Surrogate-model predictions

Q: What does ML-predicted r2SCAN give for Mg(Zr) diffusing via V(Zr) in rock-salt ZrN?
A: The long-range migration barrier is 3.67 eV.

Task: estimate the ML-r2SCAN result for Cd migration by the vacancy mechanism in Sc2O3 (Ia-3) (bixbyite, on Sc's site, paired with a vacancy of Sc, charge -4).
Answer: migration energy 2.45 eV

Q: What does ML-r2SCAN give for the 0 state of interstitial Co atoms in SnO (P4/nmm) (tetragonal)?
A: The kinetic barrier to long-range diffusion is 0.57 eV.

Task: estimate the ML-estimated r2SCAN result for Se_O + V_O complex [0] in HfO2 (monoclinic).
Answer: migration barrier 3.16 eV

Q: What does ML-predicted r2SCAN give for mobile interstitial Zr carrying total charge +4 in YOF (rhombohedral)?
A: The kinetic barrier to long-range diffusion is 2.14 eV.

Task: estimate the ML-predicted HSE06 result for diffusing N interstitials carrying total charge 0 in zinc-blende ZnS.
Answer: rate-limiting migration barrier 1.57 eV

Task: estimate the ML-HSE06 result for As migration by the interstitial mechanism in GaP (F-43m) (zinc-blende, charge +3).
Answer: activation energy for migration 1.54 eV

Task: estimate the estimated r2SCAN result for the -4 state of vacancy-assisted Cd on Y sites (with V_Y) in bixbyite Y2O3.
Answer: migration barrier 2.34 eV

Q: What does estimated r2SCAN give for substitutional Sn on the C sublattice diffusing with a C vacancy in charge state -2 in SiC (F-43m) (3C)?
A: The migration barrier is 5.32 eV.

Task: estimate the ML-HSE06 result for vacancy-mediated Sr diffusion in BeO (P63mc) (wurtzite, on Be's site, paired with a vacancy of Be, charge -2).
Answer: long-range migration barrier 2.42 eV

Q: What does ML-predicted r2SCAN give for Cr interstitial, q = +1 in AlN (wurtzite)?
A: The diffusion barrier is 2.16 eV.

Q: What does ML-predicted r2SCAN give for interstitial Cu diffusion in WS2 (P63/mmc) (bulk 2H, charge +2)?
A: The diffusion barrier is 0.61 eV.

Task: estimate the ML-estimated r2SCAN result for F-site S with an adjacent F vacancy, q = +2 in CaF2 (Fm-3m) (fluorite-type).
Answer: migration barrier 1.8 eV

Task: estimate the estimated r2SCAN result for diffusing Al interstitials [0] in SiO2 (α-quartz).
Answer: rate-limiting migration barrier 1.13 eV

Task: estimate the ML-estimated HSE06 result for migration of interstitial B in Ga2O3 (C2/m) (β-phase, charge +1).
Answer: migration barrier 1.31 eV

Task: estimate the ML-predicted r2SCAN result for substitutional Se on the Ge sublattice diffusing with a Ge vacancy, q = +1 in germanium.
Answer: energy barrier for diffusion (excluding formation) 1.37 eV